Machine-learning estimates, not calculations

Fm-3m Co2MnSi(110) on P42/mnm SnO2(110) / surrogate r²SCAN+rVV10 (remark: this method failed a lab check: work of separation) / work of separation: 1.7 J/m²
P21/m HfSe3(001) on Pnma GdGaO3(001) / surrogate r²SCAN+rVV10 / work of separation: 0.7 J/m²
cubic ScNiBi(110) with a cubic LaCd(110) overlayer / surrogate r²SCAN+rVV10 (remark: this method failed a lab check: work of separation) / work of separation: 1.9 J/m²
cubic ScSb(100) with a hexagonal NiSb(10-10) overlayer / surrogate r²SCAN+rVV10 / work of separation: 0.7 J/m²
cubic TmAu(111) with a CaCu5-type YCo5(0001) overlayer / surrogate r²SCAN+rVV10 / work of separation: 3.8 J/m²
cubic Mg2Sn(111) with a cubic NbC(100) overlayer / surrogate r²SCAN+rVV10 (remark: this method failed a lab check: work of separation) / work of separation: 1 J/m²
CsCl-type TmTl(111) with a hexagonal Ti(10-10) overlayer / surrogate r²SCAN+rVV10 / work of separation: 2.9 J/m²
hexagonal SrCuAs(10-10) with a rhombohedral CsICl2(12-32) overlayer / surrogate r²SCAN+rVV10 / work of separation: 1.3 J/m²
tetragonal PdHg(110) with a cubic LaRu2(110) overlayer / surrogate r²SCAN+rVV10 / work of separation: 2.6 J/m²
P6/mmm NbB2(0001) on P6422 TaSi2(0001) / surrogate r²SCAN+rVV10 / work of separation: 5.2 J/m²
orthorhombic La3TaO7(100) with an orthorhombic Cr3C2(001) overlayer / surrogate r²SCAN+rVV10 (remark: this method failed a lab check: work of separation) / work of separation: 1.4 J/m²
P4/mmm FePt(101) on P-3m1 Li2CeN2(0001) / surrogate r²SCAN+rVV10 (remark: this method failed a lab check: work of separation) / work of separation: 1.1 J/m²
Fm-3m KI(100) on Fm-3m RbF(100) / surrogate r²SCAN+rVV10 / work of separation: 0.2 J/m²
CrB-type TaB(001) with a B2 VTc(110) overlayer / surrogate r²SCAN+rVV10 / work of separation: 4.9 J/m²
cubic GaN(110) with an anti-Ruddlesden–Popper Ca4Bi2O(001) overlayer / surrogate r²SCAN+rVV10 / work of separation: 1.5 J/m²
C15 YRh2(100) with a trigonal Ni2In3(0001) overlayer / surrogate r²SCAN+rVV10 / work of separation: 3.1 J/m²
scheelite-type ZrGeO4(001) with a cubic TiC(100) overlayer / surrogate r²SCAN+rVV10 (remark: this method failed a lab check: work of separation) / work of separation: 1 J/m²
cubic Nb3Ge(111) with a hexagonal Hf(0001) overlayer / surrogate r²SCAN+rVV10 / work of separation: 3.7 J/m²
orthorhombic Y3TaO7(110) with a WC-type ZrTe(10-10) overlayer / surrogate r²SCAN+rVV10 (remark: this method failed a lab check: work of separation) / work of separation: 0.6 J/m²
I41/amd ThSiO4(100) on R-3m LiRhO2(0001) / surrogate r²SCAN+rVV10 / work of separation: 0.8 J/m²
Fm-3m YB12(110) on F-43m CdSe(110) / surrogate r²SCAN+rVV10 (remark: this method failed a lab check: work of separation) / work of separation: 1.3 J/m²
R-3m KSmS2(0001) on C2/m ZnV2O6(201) / surrogate r²SCAN+rVV10 / work of separation: 0.4 J/m²
Pm-3m Rb3AuO(110) on Pnma Sb2S3(100) / surrogate r²SCAN+rVV10 / work of separation: 0.6 J/m²
cubic Rb3AuO(110) with a cubic ZrIr3(100) overlayer / surrogate r²SCAN+rVV10 (remark: this method failed a lab check: work of separation) / work of separation: 0.7 J/m²